Estimates for ideal, clean interfaces

formula & method & separation work [J m-2] \\
\hline
P63/mcm Nb5N6(10-10) on P63/mmc V2GaC(0001) & ML-r2SCAN+rVV10 & 4.22 \\